# Neural-network predictions for possibly hypothetical materials (not simulated directly)

| formula | space group | method | remark | result |
|---|---|---|---|---|
| TlBePaSe5 | Pnnm, No. 58 | ML-r2SCAN | - | hole effective mass mp* 0.9 m_0 |
| R-3m MoB2 (10-14) on top of P2/c InNbO4 (010) | - | ML-r²SCAN+rVV10 with HSE06 band edges | this method failed a lab check | electron Schottky barrier 1.0 eV |
| VScCa2O6 | P21/c, No. 14 | ML-r2SCAN | - | hole effective mass mp* 4 m_0 |
| amorphous Si0.64Y0.25Sc0.11O1.257N0.375 | - | an ML model of a learned potential | - | density 3.4 g/cm^3 |
| Na2LiTa3S3O18 | P-1 | ML-r2SCAN | - | r2SCAN high-frequency relative permittivity 3.1 |
| Ni2ZrMgS2 | R3m, No. 160 | ML-r2SCAN | - | G-modulus 52 GPa |
| Mn4Ti5GeH4 | Cmmm, No. 65 | ML-r2SCAN | - | enthalpy of formation -0.4 eV per atom |
| Pt alloyed with Hf (T = 550 K) | - | ML-r2SCAN | - | segregation free energy at grain boundaries (ΔF_seg) -0.1 eV |